The (10-2) surface of monoclinic FePt2Zn (#4) was studied in ML-DFT-r2SCAN, where its energy of oxygen adsorption with the regularized-restored SCAN (r²SCAN) functional equals 0.33 eV.
The (130) surface of orthorhombic BiGaZr3 (#63) was studied in ML-DFT-r2SCAN, where its energy of adsorption of OH (r²SCAN meta-GGA) equals -2.48 eV.
Within ML-RPBE, the (001) surface of AgCuP2S6 (Pbca) is found to have a H adsorption energy (RPBE) of 1.02 eV.
Within ML-RPBE, the (110) surface of monoclinic CoGe2O6Sr (#15) is found to have an O adsorption energy (RPBE) of 2.29 eV.
Within ML-DFT-r2SCAN, the (001) surface of orthorhombic B4WZn2 (#71) is found to have an energy of oxygen adsorption with the regularized-restored SCAN (r²SCAN) functional of -0.05 eV.
The (01-12) surface of RhRe (R-3m) was studied in ML-DFT-r2SCAN, where its energy of adsorption of NH3 (r²SCAN meta-GGA) equals -1.13 eV.
The (01-12) surface of rhombohedral Cr4CuMgSe8 (#160) was studied in an ML model of the study of adsorption in HSE06+D4 (starting from r²SCAN's structures), where its CO adsorption energy (HSE06+D4) equals -0.98 eV.
The (100) surface of tetragonal Ga7In4MoN4 (#111) was studied in ML-RPBE, where its N adsorption energy (RPBE) equals 0.57 eV.
The (111) surface of monoclinic C6O5Ti (#12) was studied in ML-DFT-r2SCAN, where its energy of hydrogen adsorption with the regularized-restored SCAN (r²SCAN) functional equals -0.43 eV.
Within ML-DFT-r2SCAN, the (130) surface of orthorhombic CaNiTi (#63) is found to have an energy of oxygen adsorption with the regularized-restored SCAN (r²SCAN) functional of -3.27 eV.
The (021) surface of orthorhombic B12Ho3Mn19Si2 (#55) was studied in ML-RPBE, where its H adsorption energy (RPBE) equals -0.86 eV.
Within an ML model of the study of adsorption in HSE06 (starting from r²SCAN's structures), the (10-10) surface of NiAu3Bi8 (R-3) is found to have a HSE06 ΔE_ads(H) of 0.12 eV.
Within an ML model of the study of adsorption in HSE06+D4 (starting from r²SCAN's structures), the (113) surface of tetragonal N2TaTi (#123) is found to have a CO adsorption energy (HSE06+D4) of -1.64 eV.
The (130) surface of orthorhombic Au3CaPd (#63) was studied in an ML model of the study of adsorption in HSE06 (starting from r²SCAN's structures), where its OH adsorption energy (HSE06) equals -0.27 eV.
Within ML-RPBE, the (111) surface of cubic RuVW2 (#225) is found to have an energy of adsorption of CH3 (GGA-RPBE) of 0.11 eV.
The (121) surface of tetragonal Mn5Sb4 (#87) was studied in ML-RPBE, where its energy of adsorption of CO (GGA-RPBE) equals -0.86 eV.
The (110) surface of cubic FeRh (#221) was studied in an ML model of the study of adsorption in HSE06+D4 (starting from r²SCAN's structures), where its ΔE_ads of C (HSE06-D4) equals 2.17 eV.
The (221) surface of monoclinic Sb3Zr4 (#12) was studied in an ML model of the study of adsorption in HSE06 (starting from r²SCAN's structures), where its HSE06 ΔE_ads(H) equals -1.17 eV.
The (100) surface of monoclinic Co2RhSi (#4) was studied in ML-RPBE, where its H adsorption energy (RPBE) equals -0.30 eV.
Within ML-DFT-r2SCAN, the (001) surface of tetragonal Al2BDyTh2 (#123) is found to have an energy of adsorption of CH3 (r²SCAN meta-GGA) of -0.02 eV.
The (001) surface of monoclinic BeCZr (#12) was studied in ML-DFT-r2SCAN, where its energy of adsorption of CO (r²SCAN meta-GGA) equals -2.76 eV.
The (001) surface of In3S2 (Cmme) was studied in ML-RPBE, where its energy of adsorption of CO (GGA-RPBE) equals 0.05 eV.
Within ML-RPBE, the (100) surface of Ca3EuNi4As8 (Pmma) is found to have an energy of adsorption of OOH (GGA-RPBE) of 2.49 eV.
Within ML-RPBE, the (001) surface of BaRu2F2 (I4/mmm) is found to have a H adsorption energy (RPBE) of 0.09 eV.
The (021) surface of orthorhombic CuTa3Y3 (#63) was studied in an ML model of the study of adsorption in HSE06 (starting from r²SCAN's structures), where its HSE06 ΔE_ads(O) equals -3.34 eV.
The (100) surface of monoclinic Co2Ga5Sr2Ti2 (#10) was studied in ML-RPBE, where its Cl adsorption energy (RPBE) equals -2.17 eV.
Within an ML model of the study of adsorption in HSE06 (starting from r²SCAN's structures), the (001) surface of monoclinic Fe2GaLaNi2O8 (#6) is found to have an OH adsorption energy (HSE06) of 0.68 eV.
The (011) surface of orthorhombic C12H16CoN2O8 (#44) was studied in ML-RPBE, where its H adsorption energy (RPBE) equals 0.17 eV.
Within ML-DFT-r2SCAN, the (101) surface of tetragonal C8GeHf7Ta5 (#134) is found to have an energy of chlorine adsorption with the regularized-restored SCAN (r²SCAN) functional of -2.71 eV.
Within ML-DFT-r2SCAN, the (001) surface of orthorhombic Bi3PtSr4 (#25) is found to have an energy of oxygen adsorption with the regularized-restored SCAN (r²SCAN) functional of -0.51 eV.
The (101) surface of tetragonal Al2Au (#140) was studied in an ML model of the study of adsorption in HSE06+D4 (starting from r²SCAN+rVV10's structures), where its ΔE_ads of O (HSE06-D4) equals -1.43 eV.
The (11-20) surface of K4IO6 (R-3c) was studied in ML-RPBE, where its Cl adsorption energy (RPBE) equals -0.38 eV.